Estimated by a model fitted to DFT

ML-DFT-HSE06 run on HfO₂ (Pca2₁, No. 29), substitutional lithium on the hafnium site next to substitutional tellurium on the oxygen site (LiHf–TeO) (remark: shallow levels aren't counted) finished: (+3/+1) charge transition level above the VBM = 1.65 eV